Estimated by a model fitted to DFT

Crystal	Theory	Ideal work of separation [J m⁻²]
bcc V(110)/fcc Th(111) interface	ML-estimated r2SCAN+rVV10	3.13
monoclinic ScAl<sub>3</sub>N<sub>4</sub>(010) [wurtzite (11-20)]/rhombohedral ZnPdF<sub>6</sub>(01-12) interface	ML-estimated r2SCAN+rVV10	3.97
antifluorite Mg<sub>2</sub>Si(110)/cubic CdSe(110) interface	ML-estimated r2SCAN+rVV10	1.48
rhombohedral Ni<sub>3</sub>Se<sub>2</sub>(01-12)/tetragonal Mo<sub>5</sub>Si<sub>3</sub>(110) interface	ML-estimated r2SCAN+rVV10	2.7